Machine-learning estimates, not calculations

* film of tetragonal Mn2Au(001) on hexagonal Zn(0001): surrogate r²SCAN+rVV10 interfacial work of separation 2.49 J/m^2
* film of monoclinic CoGe(100) on B1 KI(100): surrogate r²SCAN+rVV10 (remark: this method failed a lab check: work of separation) interfacial work of separation 0.38 J/m^2
* F-43m Li2AgSb(110) on Immm CsS(101): surrogate r²SCAN+rVV10 interfacial work of separation 0.54 J/m^2
* Pm-3n Nb3Ge(100) on Fm-3m LiCl(100): surrogate r²SCAN+rVV10 (remark: this method failed a lab check: work of separation) interfacial work of separation 0.59 J/m^2
* film of cubic SrPd2(111) on α2-Ti3Al(0001): surrogate r²SCAN+rVV10 interfacial work of separation 2.56 J/m^2
* film of hexagonal Tc(0001) on orthorhombic Ca2Si(100): surrogate r²SCAN+rVV10 (remark: this method failed a lab check: work of separation) interfacial work of separation 2.06 J/m^2
* P-4m2 InGaAs2(001) [zincblende (100)] on P4/nmm PrOCl(001): surrogate r²SCAN+rVV10 interfacial work of separation 0.46 J/m^2
* Cmcm LaRh(010) on R-3m KNdS2(10-14): surrogate r²SCAN+rVV10 (remark: this method failed a lab check: work of separation) interfacial work of separation 0.78 J/m^2
* film of tetragonal HfH2(112) on orthorhombic ScAlN2(110) [wurtzite (10-10)]: surrogate r²SCAN+rVV10 (remark: this method failed a lab check: work of separation) interfacial work of separation 3.01 J/m^2
* CuZn(110) on a PtSi(111) substrate: surrogate r²SCAN+rVV10 (remark: this method has passed no lab check, and failed one on pairs that react) interfacial work of separation 2.47 J/m^2
* film of α-Pt2Si(100) on face-centered cubic Ni(110): surrogate r²SCAN+rVV10 interfacial work of separation 3.57 J/m^2
* film of hexagonal Ru2B3(10-12) on zircon-type ZrSiO4(110): surrogate r²SCAN+rVV10 (remark: this method failed a lab check: work of separation) interfacial work of separation 1.17 J/m^2
* Fm-3m Cu(100) on C2/m Nb2Se(100): surrogate r²SCAN+rVV10 interfacial work of separation 2.23 J/m^2
* Im-3m Li(100) on P42/mnm RuO2(110): surrogate r²SCAN+rVV10 interfacial work of separation 3.5 J/m^2
* I-42d AgAlTe2(110) on Fm-3m Cs2PbCl6(100): surrogate r²SCAN+rVV10 interfacial work of separation 0.24 J/m^2
* film of hexagonal MoC(11-20) on orthorhombic ScAlN2(110) [wurtzite (10-10)]: surrogate r²SCAN+rVV10 (remark: this method failed a lab check: work of separation) interfacial work of separation 3.53 J/m^2
* film of orthorhombic Pt3Ge2(100) on fcc Pd(110): surrogate r²SCAN+rVV10 interfacial work of separation 3.65 J/m^2
* film of orthorhombic Hf3AlN(001) on tetragonal Nb5Ge3(101): surrogate r²SCAN+rVV10 interfacial work of separation 3.96 J/m^2
* film of fcc Co(111) on rhombohedral BaGeF6(01-12): surrogate r²SCAN+rVV10 (remark: this method failed a lab check: work of separation) interfacial work of separation 0.51 J/m^2
* CuAu(101) on Bi2O3(010) (bismite structure): surrogate r²SCAN+rVV10 (remark: this method failed a lab check: a work of adhesion's change between two substrates) interfacial work of separation 0.71 J/m^2
* film of orthorhombic Ag3Sn(100) on trigonal BaMg2P2(0001): surrogate r²SCAN+rVV10 (remark: this method failed a lab check: work of separation) interfacial work of separation 0.97 J/m^2
* film of cubic AgCl(100) on cubic LiCl(100): surrogate r²SCAN+rVV10 interfacial work of separation 0.32 J/m^2
* Al(001) on a MgGa2O4(001) substrate: surrogate r²SCAN+rVV10 (remark: this method failed a lab check: a work of adhesion's change between two substrates) interfacial work of separation 0.68 J/m^2
* film of hexagonal Ru(0001) on tetragonal K2PtCl4(201): surrogate r²SCAN+rVV10 (remark: this method failed a lab check: work of separation) interfacial work of separation 0.55 J/m^2